ML estimates for possibly hypothetical materials (not simulated directly).

At the ML-DFT (r2SCAN) level, Ga3Fe5O12 (C2/c) shows a B0 of 183 GPa.

At the ML-DFT (r2SCAN) level, the (100) surface plane of cubic ordered Zn0.75Cd0.25Te (P-43m, No. 215) shows an adsorption energy of CH3 calculated with the r²SCAN functional of 1.67 eV.

At the ML model of a dielectric-dependent hybrid + spin-orbit coupling level, a β-In0.5Al0.5GaO3/β-Ga1.75In0.25O3 heterostructure on a (010) β-AlIn0.5Ga0.5O3 substrate (remark: this method failed a lab check) shows a valence band offset Ev(β-Al0.5In0.5GaO3) − Ev(β-In0.25Ga1.75O3) of 0.22 eV.

According to ML-HSE06 + spin-orbit coupling, an Al0.0625Ga0.9375As0.5625Sb0.4375/Al0.6875In0.3125As heterostructure on a (001) GaSb substrate (remark: this method failed a lab check) has a conduction band offset Ec(In0.3125Al0.6875As) − Ec(Al0.0625Ga0.9375As0.5625Sb0.4375) of 0.39 eV.

At the ML-hybrid DFT (HSE06) level, tetragonal SrAg2Zn2 (I4/mmm, No. 139) shows an estimated band gap Eg of 0.00 eV.

According to ML-DFT (r2SCAN), a-CoTaCu (atomic ratio Co:Ta:Cu = 49:36:15) (remark: a learned potential made the glass) has a formation energy E_f of 0.08 eV atom⁻¹.

At the ML-DFT (r2SCAN) level, amorphous S oxynitride with 7% N (remark: a learned potential made the glass) shows an energy of formation of -1.87 eV atom⁻¹.

At the ML-hybrid DFT (HSE06) level, Nb2AlGaMo2O14 (Cm) shows an estimated band gap Eg of 3.66 eV.

According to ML-DFT (r2SCAN), tetragonal CaYMgAl (P4mm, No. 99) has a shear modulus G of 26.9 GPa.

According to ML-r²SCAN and r²SCAN+rVV10, tetragonal Sn2P2O6 (I4/mcm, No. 140) has an electronic part of the relative permittivity (εel) of 4.25.

At the ML-DFT (r2SCAN) level, NiB on an InP(110) substrate shows an interface energy per unit area of 0.89 J m-2.

According to ML-HSE06 + spin-orbit coupling, a GaSb/Ga0.25Al0.75Sb heterostructure on a (001) InP substrate (remark: this method failed a lab check) has a valence band offset Ev(GaSb) − Ev(Al0.75Ga0.25Sb) of 0.35 eV.

At the ML-DFT (r2SCAN) level, the dilute limit of Mo doping in cubic manganese (P4132, No. 213) shows a dissolution energy from the elemental solute of 0.25 eV.

According to ML-DFT (r2SCAN), a neutral oxygen vacancy (V_O) in triclinic Na9LaIn3Cu3O24 (P-1, No. 2) (O-rich) has a defect formation enthalpy ΔHf of -0.19 eV.

At the ML-r²SCAN+rVV10 level, NaTlGe2Te4 (P21/c) (temperature: 300) shows an isotope-pure κph at room temperature, averaged over directions (BTE, r2SCAN) of 0.33 W/m·K.

According to ML-DFT (r2SCAN), TaTeS5 (P1) has a conduction-band effective mass of 1.00 mₑ.